Values estimated by a neural network for materials that may not exist (not calculations):

Compound & Symmetry & Method & Remark & Result \\
\hline
ClH$_{17}$Hg$_{14}$O$_3$Se$_2$ & P$\bar{1}$ & ML-r2SCAN+rVV10 & - & hole effective mass 1.38 m₀ \\
Cu$_4$FGa$_3$H$_4$O$_6$ & P2 & ML-r2SCAN+rVV10 & - & bulk modulus B 57 GPa \\
RuAl$_2$ (001) (Fddd) on YCuS$_2$ (001) (Pnma), fit 2 & - & ML-r2SCAN+rVV10 & this method failed a lab check & ideal work of separation (W$_{sep}$) 1.08 J/m2 \\
melt-quenched amorphous Hf$_{0.33}$Ga$_{0.25}$Ti$_{0.23}$La$_{0.19}$O$_{1.78}$ & - & ML-r2SCAN with HSE06's shift & a learned potential made the glass; this method failed a lab check & predicted Tauc bandgap E$_g$ 4.49 eV \\
C$_8$NbZr$_7$(331) surface & Fm$\bar{3}$m & ML-PBEsol & - & surface energy γ 2.80 J/m2 \\
melt-quenched amorphous lanthanum silicon oxynitride (Si/(La+Si) = 0.45, N/(N+O) = 0.28) & - & ML-r2SCAN+rVV10 & a learned potential made the glass & ρ 5.07 g/cm³ \\
Te3GeO8 & P-1 & ML-HSE06 & - & optical permittivity ε$_{opt}$ 4.17 \\
melt-quenched amorphous Te$_{0.33}$Se$_{0.3}$Ge$_{0.24}$Ga$_{0.13}$ & - & ML-HSE06 & a learned potential made the glass & predicted E$_g$ excluding tail states 1.61 eV \\